Estimates for ideal, clean interfaces

1. InBi (001) on top of Cd (0001): ML-predicted r²SCAN+rVV10 work of separation (WoS) 0.54 J/m^2
2. Ti(0001) on Li-ended LiAlO2(101) (γ-LiAlO2 structure): ML-predicted r²SCAN+rVV10 (remark: this method failed a lab check: a work of adhesion's change between two substrates) interfacial cleavage energy 1.35 J/m^2